Surrogate-model predictions (not simulated directly).

Mg$_2$NiPtO$_6$ (P2$_1$/c) by ML-hybrid DFT (HSE06) → estimated band gap 0.33 eV
ZnBeGe2N4 (I-42m) by ML-hybrid DFT (HSE06) → estimated band gap 3.58 eV
Bi8ReP7S24 (P1) by ML-hybrid DFT (HSE06) → estimated band gap 1.38 eV
BaSrSiS$_4$ (P2$_1$/m) by ML-hybrid DFT (HSE06) → estimated band gap 3.92 eV
La$_6$Y$_2$As$_5$ (R$\bar{3}$m) by ML-hybrid DFT (HSE06) → estimated band gap 0.00 eV
Al$_7$GaN$_8$ (P$\bar{1}$) by ML-DD-RSH-CAM → estimated band gap 5.99 eV
PdTe2Se2 (C2/m) by ML-hybrid DFT (HSE06) → estimated band gap 0.00 eV
C$_2$O$_5$ (P2$_1$/c) by ML-hybrid DFT (HSE06) → estimated band gap 5.42 eV
Ba$_3$NiCa$_2$O$_8$ (C2/m) by ML-hybrid DFT (HSE06) → estimated band gap 1.77 eV
Hg$_4$InGa$_7$O$_{16}$ (C2/m) by ML-hybrid DFT (HSE06) → estimated band gap 2.24 eV
CaSiF5 (P21/c) by ML-hybrid DFT (HSE06) → estimated band gap 6.23 eV
LaInCo (P3m1) by ML-hybrid DFT (HSE06) → estimated band gap 0.00 eV
SrCa$_3$Se$_4$ (P4/mmm) by ML-hybrid DFT (HSE06) → estimated band gap 2.98 eV
Mg$_2$ZrO$_4$ (Pbca) by ML-DD-r2SCANH with spin-orbit coupling → estimated band gap 7.29 eV
C4H5DyN2O7Se (No. 14) by ML-hybrid DFT (HSE06) (remark: 4f levels left out) → estimated band gap 5.06 eV
BiGa$_2$TlS$_6$ (C2/c) by ML-hybrid DFT (HSE06) → estimated band gap 1.69 eV